# Values estimated by a neural network for possibly hypothetical materials (not first-principles results)

[ML-r2SCAN with HSE06 band edges] SrB6O4(PO4)4 (P-1), interstitial H, in the growth that favours it most (remark: further charges may be stable): defect formation energy at mid-gap = 1.69 eV
[ML-r²SCAN] Sr2FRh4Bi3 (P-4m2, tetragonal): plasma frequency = 2.91 eV
[ML-r²SCAN] Rb2PbSi3O9 (P6_3/m, hexagonal): formation enthalpy = -2.51 eV atom⁻¹
[ML-r²SCAN] Sc-Ru-Cu compound Sc4RuCu (P4/mmm, tetragonal), (001) facet: electron work function = 3.61 eV
[ML-r2SCAN+rVV10 with HSE06 band edges] Pm-3m Ca3BiN(110) on Fm-3m CaS(100): ΔE_v (Ca3BiN relative to CaS) = 3.30 eV
[ML-r2SCAN with hybrid band edges, after melting in r2SCAN] a-Sc2O3/Ga2AsSb (remark: this method failed a lab check): electron tunneling barrier = 2.38 eV
[ML-r²SCAN] nickel ruthenium selenide (NiRuSe4) (P2_1/c, monoclinic), Ni/Ru site exchange, charge: 0: close anti-site pair energy = 0.65 eV
[ML-r2SCAN+U+rVV10] silver vanadium fluoride (AgVF3) (C2/m, monoclinic): predicted bandgap = 0.47 eV
[ML-r2SCAN+U] potassium strontium iron fluoride (KSr2Fe2F11) (P-6, hexagonal): m_e* = 48 m_e
[ML-r2SCAN+rVV10 with HSE06 band edges] zinc monoarsenide (100) [Pbca]/strontium telluride (100) [Fm-3m] heterointerface: ΔE_v (ZnAs relative to SrTe) = 0.52 eV
[ML-r²SCAN] face-centered cubic Rh, isolated Ag impurity: solution energy relative to the elemental solute = 1.13 eV
[ML-HSE06] Ba2InAsS5 (Cmc2_1, orthorhombic): ε_∞ = 6.29
[ML-DD-r2SCANH with spin-orbit coupling] C3H9NO3S (P2_12_12_1, orthorhombic): predicted bandgap = 9.90 eV
[ML-r²SCAN] a-Al2O3 with a largely disordered AuHf overlayer, with 2 interfacial O atoms per nm² (remark: a learned potential made the glass): unrelaxed work of separation = 3.39 J/m2
[ML-r²SCAN] palladium chromium fluoride (PdCrF6) (P-1, triclinic): hole mass = 4.5 m_e
[ML-r2SCAN+U] cobalt gallium fluoride (CoGaF6) (P-1, triclinic) (remark: without LO-TO splitting): ω_max(Γ) = 633 1/cm
[ML-r2SCAN+rVV10] La3PSe2 (C2/c): predicted bandgap = 0.00 eV
[ML-r2SCAN+rVV10] hafnium disulfide monolayer/rhodium(111): unrelaxed work of separation W_sep = 1.64 J/m2
[ML-r2SCAN+rVV10 with HSE06 band edges] iron(110) deposited on beryllium aluminate (100): E_c − E_F at the interface = 4.70 eV
[ML-r²SCAN] amorphous Sc50La50 oxide (remark: a learned potential made the glass): static relative permittivity = 23.8
[ML-r²SCAN] Zr2FeAu (P4/mmm), (105) surface: electron work function = 3.88 eV
[ML-r²SCAN] Na2Sr4NbV4HO18 (R-3c, rhombohedral) (remark: without LO-TO splitting): ω_max(Γ) = 1806 1/cm
[an ML model of a dielectric-dependent hybrid + SOC] junction between BaxCa1−xHfO3 (x = 0.5) and BaxSr1−xHfO3 (x = 0.5), strained to GdScO3 (001) (remark: this method failed a lab check): ΔE_v (Ba0.5Ca0.5HfO3 relative to Ba0.5Sr0.5HfO3) = 0.02 eV
[ML-r2SCAN+rVV10] amorphous Ti0.98Zr0.02OxNy (N/(N+O) = 0.52) (remark: a learned potential made the glass): formation energy = -2.27 eV atom⁻¹
[ML-r2SCAN+rVV10 with HSE06 band edges] I4/mmm MoSi2(110) on P63/m Si3N4(10-10), fit 3 (remark: this method failed a lab check): E_c − E_F at the interface = 3.59 eV
[ML-HSE06] potassium indium tin phosphide (KInSnP2) (R3m, rhombohedral), S_P defect (remark: further charges may be stable): ε(1+/0) − E_v = 1.12 eV
[ML-HSE06 on a learned potential's paths] SrCdO2 (Cmcm), Sr migration by the vacancy mechanism, charge: 2, path: the easiest: migration barrier = 1.45 eV
[ML-r²SCAN] lithium praseodymium molybdenum selenide (Li3Pr3Mo2Se12) (Ia-3d, cubic), (100) facet: E_surf = 0.39 J/m2
[ML-RPBE] Gd-Ir-Sn compound GdIr6Sn (Fm-3m, cubic), (111) facet: RPBE-calculated hydrogen adsorption energy ΔE_H* = -0.64 eV
[ML-r²SCAN] bismuth calcium oxide (Bi4CaO8) (P1, triclinic): m_e* = 1.09 m_e
[ML-r2SCAN with HSE06's shift] amorphous Te0.9Al0.1O1.95 (remark: a learned potential made the glass; this method failed a lab check): predicted E_Tauc = 3.61 eV
[ML-r2SCAN with HSE06's shift] amorphous Ta0.64Mg0.14Bi0.13Ba0.09O2.025 (remark: a learned potential made the glass; this method failed a lab check): predicted E_Tauc = 4.51 eV